Surrogate-model predictions

crystal	symmetry	system	functional	remark	result
rutile SnO2	P42/mnm	Al on Sn's site next to La on Sn's site	surrogate HSE	shallow levels aren't counted	transition level above valence band (0/-1) 1.14 eV
HfZrO4	Pc	Ca on Hf's site next to Si on Hf's site, an ordered alloy	ML-estimated HSE	-	binding energy (positive if they attract) (Ca_Hf(-2) + Si_Hf(0) → Ca_Hf–Si_Hf(-2)) 0.54 eV
hexagonal lanthanum sesquioxide	P-3m1, trigonal	vacancy–indium complex (VO–InLa)	ML-estimated HSE	shallow levels aren't counted	transition level above valence band (0/-2) 4.71 eV
indium monophosphide (InP)	-	tellurium–barium complex (TeP–BaIn)	ML-predicted HSE	-	binding energy (positive if they attract) (Ba_In(0) + Te_P(+1) → Ba_In–Te_P(+1)) 0.19 eV